Properties predicted by machine learning for real and hypothetical materials

Calculations on orthorhombic YSc$_{2}$In$_{4}$ [Immm, no. 71] with ML-r2SCAN yield a plasma frequency of 3.3 eV.

With ML-r2SCAN, we obtain for La2WN3 [Immm] a plasma frequency of 3.5 eV.

With ML-r2SCAN, we obtain for trigonal Hf$_{4}$PuNS$_{2}$ [P-3m1, no. 164] a plasma frequency of 2.0 eV.

With ML-r2SCAN, we obtain for monoclinic Zr$_{3}$Pd$_{4}$As$_{4}$ [Pm, no. 6] a plasma frequency of 0.9 eV.

With ML-r2SCAN, we obtain for orthorhombic CrOs$_{2}$Ir$_{5}$ [Fmm2, no. 42] a plasma frequency of 5.5 eV.

Calculations on tetragonal FeSi$_{3}$NiAs$_{3}$ [P4mm, no. 99] with ML-r2SCAN, from the Fermi surface yield a mean plasma frequency of 3.0 eV.

Calculations on Hf2ZrTi2NiO3 [P3m1] with ML-r2SCAN yield a plasma frequency of 2.4 eV.

With ML-r2SCAN, we obtain for hexagonal MnCu$_{4}$In [P6$_{3}$mc, no. 186] a plasma frequency of 4.7 eV.